Machine-learning estimates, not calculations

cubic TaN(100) on an IrF3(01-12) substrate | ML-r2SCAN+rVV10 (remark: this method failed a lab check: work of separation) | work of separation 2.57 J/m^2